Wherever a method is named below, the value is a machine-learned estimate of what it would give, not a calculation or measurement. Some random noise has been added.

Within the ML-predicted HSE06 approximation, the binding energy Eb for neutral pair from neutral constituents (isolated defects minus complex) for the (H_O + Pt_i) complex in magnesium oxide takes the value 6.2 eV.
The complex binding energy (neutral pair from neutral constituents, energy cost of separating the pair) that ML-predicted HSE06 assigns to Sr-site P neighboring O-site Si in tetragonal O3SrTi is 3.4 eV.
For the binding energy (positive if they attract) (between neutral defects) of C on O's site next to Si on O's site in wurtzite BeO (P63mc), ML-predicted HSE06 yields about 5.30 eV.
The ML-predicted HSE06 data give the Eb (energy released on pairing) for neutral defects for the vacancy–Ru complex (V(O)–Ru(Ge)) in quartz-type germanium(IV) oxide as about 2.86 eV.
For reference, the ML-predicted HSE06 E_bind (energy released on pairing) for neutral defects for the F interstitial paired with substitutional Mo on the Al site in theta-Al2O3 is 3.01 eV.
Going by ML-predicted HSE06, the E_b (energy cost of separating the pair) for neutral defects for a vanadium interstitial next to a N atom occupying an O lattice site in beta-Ga2O3 should be 3.60 eV.
ML-predicted HSE06 E_bind (> 0 is attractive) for neutral pair from neutral constituents for the complex formed by substitutional Mo on the Zn site and substitutional Bi on the Se site (MoZn–BiSe) in zinc blende ZnSe: 2.5 eV.
For Mn at the B position next to the O interstitial (Mn_B–Oᵢ) in cubic BAs, the ML-predicted HSE06 E_b for neutral pair from neutral constituents (positive = bound) is 1.2 eV.
We report the ML-predicted HSE06 binding energy (neutral defects, isolated defects minus complex) for La on Ga's site next to interstitial Mo in zinc-blende GaP (F-43m) as about 0.56 eV.
Property: association energy (energy released on pairing, with all species neutral); system: WS$_2$ monolayer containing an extra Cl atom on the monolayer and substitutional Ge on the W site as nearest neighbours; ML-predicted HSE06 value: 1.3 eV.
Checked the ML-predicted HSE06 association energy (isolated defects minus complex) for neutral defects for a vacancy of C next to interstitial Pt in 3C-SiC (F-43m) and got 7.47 eV.
ML-predicted HSE06 association energy for neutral pair from neutral constituents (positive means attraction) for C on O's site next to interstitial Nb in α-quartz SiO2 (P3221): 6.5 eV.
Method: ML-predicted HSE06; property: E_bind (neutral defects, energy cost of separating the pair); structure: the W_i–Cu_Ga center in gallium nitride; value: 5.72 eV.
The binding energy Eb (energy cost of separating the pair) for neutral defects for the Ge–Se complex (Ge_Ga–Se_As) in cubic GaAs, according to ML-predicted HSE06, is 0.0 eV.
Q: What is the ML-predicted HSE06 pairing energy (neutral pair from neutral constituents, energy cost of separating the pair) for the Fe_Ti-Hf_Ti associate in rutile (titanium dioxide)? A: 0.3 eV.
Evaluating the complex binding energy (neutral pair from neutral constituents, energy cost of separating the pair) for the complex formed by a Hf substitutional on Be and a S substitutional on O (Hf_{Be}–S_{O}) in wurtzite BeO with ML-predicted HSE06 gives about -0.3 eV.
ML-predicted HSE06 | the (Au_Ge–Taᵢ) defect complex in quartz-type germanium dioxide | E_bind for neutral pair from neutral constituents (positive means attraction) | 6.5 eV
Note that the ML-predicted HSE06 binding energy (positive if they attract) (between neutral defects) for a vacancy of O next to Co on Zn's site in InGaZnO4 (P2/m, an ordered alloy) is 0.4 eV.
